crystal	space group	system	theory	remark	result
hexagonal intermetallic Ho2FeAu3	P63/mmc	-	ML-DFT (r2SCAN)	-	ε2 at 633 nm 19.2
KAgMnCl6	C2	-	ML-r2SCAN+U+rVV10	-	energy offset ΔE to the next same-spin valence band 0.104 eV
Mg5Si3Se2N6	P4/mcc	-	ML-DFT (r2SCAN)	-	volume per atom 13.6 Å3/atom
SrYMn4	F-43m	-	ML-DFT (r2SCAN)	-	spin polarization of the current 19 %
orthorhombic O2AgGe3	Fmmm	-	ML-DFT (r2SCAN)	-	ρ_calc 5.65 g/cm³
K3TmReGe3N7	I-4	-	ML-r2SCAN + spin-orbit coupling	4f levels left out	bandgap (r2SCAN, SOC included) 1.29 eV
cubic In3TaSe4 (indium tantalum selenide)	I-43m	-	ML-r2SCAN+rVV10 shifted to the HSE06 gap	-	absorption threshold for vertical transitions at α = 10 μm⁻¹ 2.49 eV
TbBi2O4Br	P4/mmm	Te on Bi's site	ML-DD-RSH-CAM	further charges may be stable; 4f levels left out	donor ionization energy (1+/0) 0.38 eV